Estimated by a model fitted to DFT

4H-SiC, Bi on C's site next to Mg on Si's site
functional: ML-predicted HSE06
remark: shallow levels aren't counted
location of ε(0/-1) above the valence band edge: 1.57 eV

bixbyite In2O3, Sn on In's site next to Te on O's site
functional: ML-predicted HSE06
remark: shallow levels aren't counted
transition level for +3/+1 relative to the VBM: 0.91 eV